Machine-learning estimates, not calculations

Within ML-r²SCAN+rVV10, cubic BaNbO₃(110)/cubic HoHg(110) is found to have a work of separation of 1.9 J/m².

Within ML-r²SCAN+rVV10, rhombohedral MnTiO₃(011̄2)/cubic Li₂S(110) is found to have a work of separation of 0.9 J/m².